Na2TaNbS12 [P1, #1] by ML-r²SCAN → optical permittivity ε_opt 5.68
Pb4ZnO3 [R-3m, #166] by ML-r²SCAN → G 13.1 GPa
β-(InxGa1−x)2O3 (x = 0.25)/β-Ga2O3 heterojunction, strained to β-Ga2O3 (010) by an ML model of a dielectric-dependent hybrid+SOC (remark: this method failed a lab check) → CBM of β-Ga2O3 relative to β-In0.5Ga1.5O3 0.50 eV
CuNbS3 [Pnma, #62] by ML-r²SCAN → CBM effective mass 1.45 m_e
LaSn3 on 6H-SiC(0001) by ML-r²SCAN → areal energy density of the interface 1.44 J/m²
Mg3Rh2Cu7 [Cmmm, #65], (111) surface by ML-r²SCAN → γ_surf 1.55 J/m²
YSc10Zn12Ga10 [Cmmm, #65] by ML-r²SCAN → plasma frequency 2.87 eV
BaHfN2 [Cmce], (021) surface, from the bulk band edges by ML-HSE → IP 2.75 eV
I4/mmm TiAl3(101) on Pbam Bi2Al4O9(100) by ML-r²SCAN+rVV10 with HSE06 band edges (remark: this method failed a lab check) → electron Schottky barrier 0.93 eV
a-Hf18.6Ta11.3Ti1.6O68.6 by ML-r²SCAN+rVV10 (remark: a learned potential made the glass) → formation energy E_f -3.45 eV per atom
TeSe2 [R-3m, #166], Sb(Te) center by ML-r²SCAN+rVV10 with HSE06 band edges (remark: further charges may be stable) → acceptor ionization energy (-1/0) 0.13 eV
InHCl2 [P6_3/mmc, #194] by ML-r²SCAN+rVV10 → predicted bandgap energy 3.67 eV
Ni2V2O7 [P-1, #2], (001) surface by an ML model of the study of adsorption in HSE06+D4 (starting from r²SCAN's structures) → energy of adsorption of OH from the D4-corrected HSE06 hybrid functional 2.03 eV
Ho3Tl3W8Se10S12 [P1, #1] by ML-r²SCAN+rVV10 → G 20.6 GPa
Pm-3m CsPbBr3(110) on P63/mmc GaS(0001) by ML-r²SCAN+rVV10 (remark: this method failed a lab check) → work of separation (WoS) 0.15 J/m²
a-In25.5Si9.5Ga3O61.9 by ML-r²SCAN+rVV10 (remark: a learned potential made the glass) → formation energy E_f -2.12 eV per atom